Surrogate-model predictions

zinc-blende BAs, O interstitial beside a P atom occupying an As site; ML-estimated HSE06; binding energy for all-neutral constituents 0.43 eV
ZnSe (F-43m), W(Zn) diffusing via V(Zn) in the +2 charge state, zinc-blende; ML-estimated r2SCAN; energy barrier for diffusion (excluding formation) 1.93 eV
monoclinic HfO2, extra, interstitial N atom beside La substituting for Hf; ML-HSE06; complex binding energy for total charge +2 1.22 eV
HfZrO4 (Pc), one Ta atom in place of a host Zr atom in the first coordination shell of a single Na interstitial, an ordered alloy; surrogate HSE06; binding energy (positive if they attract) (Ta_Zr(-3) + Na_i(0) → Ta_Zr–Na_i(-3)) 0.92 eV
fluorite CaF2, interstitial Ge in charge state +2; ML-HSE06; migration barrier 1.72 eV
hexagonal BN, Ta_B substitution beside lutetium in place of one boron atom; surrogate HSE06; energy lowering upon pairing, Lu_B(0) + Ta_B(0) → Lu_B–Ta_B(0) 1 eV
c-Si, extra Mn atom between lattice sites directly beside an interstitial Na atom; ML-estimated HSE06; pair binding energy (Mn_i(+1) + Na_i(+1) → Mn_i–Na_i(+2)) -0.05 eV
4H-SiC (P63mc), Cl_C-Ti_Si pair; ML-predicted HSE06 (remark: shallow levels aren't counted); transition level above valence band (+1/0) 2.64 eV
corundum (Al2O3), 1NN complex of Be at a site normally held by Al with a single Hf atom replacing Al; ML-estimated HSE06 (remark: shallow levels aren't counted); transition level below conduction band (0/-1) 0.9 eV
WC-type TaN, vacancy-assisted Pd on N sites (with V_N); ML-estimated r2SCAN; energy barrier for diffusion (excluding formation) 4.77 eV
wurtzite GaN, Mo substituting for Ga adjacent to the F interstitial; ML-predicted HSE06 (remark: shallow levels aren't counted); transition level above valence band (+2/+1) 1.22 eV
zinc-blende SiGe, complex of the silicon vacancy and a carbon interstitial, an ordered alloy; ML-estimated HSE06 (remark: shallow levels aren't counted); -1/-2 charge-state transition energy above the VBM 0.83 eV
zinc-blende GaP, first-neighbour pair formed by a single Te atom replacing P and one Te atom in place of a host P atom; surrogate HSE06; binding energy of the neutral pair -0.41 eV
rock-salt MgO, complex of a Be atom occupying a Mg site and interstitial Li; ML-estimated HSE06; binding energy associated with Be_Mg(0) + Li_i(+1) → Be_Mg–Li_i(+1) 0.53 eV
In0.5Ga0.5As, with In and Ga in alternate (001) planes (the real alloy is mostly random), substitutional Ge on the In site next to one Ge atom in place of a host In atom; ML-estimated HSE06; binding energy with the Fermi level at the conduction band's bottom -0.34 eV
germanium, complex of a B atom occupying a Ge site and a Mn_i interstitial; ML-estimated HSE06; neutral binding energy 1.09 eV
litharge-type SnO, substitutional Sr on the Sn site and one F atom in place of a host O atom on neighbouring sites; ML-estimated HSE06; binding energy (positive if they attract) (between neutral defects) 0.17 eV
zinc-blende GaAs, H atom at an interstitial site beside P in place of one As atom; ML-predicted HSE06; binding energy (Fermi level at the conduction band's bottom) 0.38 eV
β-Si3N4, S substituting for N next to a Si vacancy; estimated HSE06; fixed-charge binding energy for S_N(+1) + v_Si(-3) → S_N–v_Si(-2) 4.42 eV
2H-MoS2 (P63/mmc), complex of Si substituting for S and substitutional W on the Mo sublattice; ML-predicted HSE06; binding energy (positive if they attract) (Si_S(0) + W_Mo(0) → Si_S–W_Mo(0)) 0.08 eV
hafnon, HfSiO4, La on Hf's site next to Ta on Hf's site; ML-HSE06; binding energy (positive if they attract) (La_Hf(-1) + Ta_Hf(+1) → La_Hf–Ta_Hf(0)) 0.37 eV
ZrO2 (P21/c), vacancy-mediated Be diffusion, monoclinic, on Zr's site, paired with a vacancy of Zr, charge -6; ML-HSE06; hopping barrier for long-range diffusion 1.88 eV
cubic Y2O3 (Ia-3), Cl on O's site next to Nb on Y's site; surrogate HSE06; reaction energy gain for Cl_O(+1) + Nb_Y(+2) → Cl_O–Nb_Y(+3) -0.18 eV
zinc-blende InP (F-43m), Zn on In's site next to interstitial Fe; ML-predicted HSE06; neutral binding energy 1.56 eV
tetragonal SrTiO3, As on O's site next to Fe on Ti's site; ML-HSE06 (remark: shallow levels aren't counted); -2/-3 level, VBM-referenced 3.11 eV
β-Ga2O3 (C2/m), first-neighbour pair formed by the N_i defect and substitutional Cd on the Ga site; ML-estimated HSE06; binding energy for Cd_Ga(-1) + N_i(0) → Cd_Ga–N_i(-1) 0.12 eV
rutile SnO2, complex of a strontium atom occupying a tin site and a fluorine atom at an interstitial site; ML-HSE06 (remark: shallow levels aren't counted); transition level above valence band (-1/-2) 1.45 eV
TiO2 (P42/mnm), Fe_i [+1], rutile; ML-r2SCAN; migration barrier 0.51 eV
cubic O₃Sc₂, pair made of vanadium in an interstitial position and Be substituting for Sc; estimated HSE (remark: shallow levels aren't counted); (−/0) level relative to the valence band maximum 5.07 eV
hexagonal La2O3, one Ag atom in place of a host La atom and the O_i defect on neighbouring sites; estimated HSE06 (remark: shallow levels aren't counted); transition level above valence band (0/-2) 1.42 eV
CdTe (F-43m), mobile interstitial Ru in charge state +1, zinc-blende; ML-predicted HSE06; kinetic barrier to long-range diffusion 0.79 eV
wurtzite AlN, As replacing a N atom next to a vacant N site; ML-predicted HSE06 (remark: shallow levels aren't counted); ε(0/-1) − E_V 4.46 eV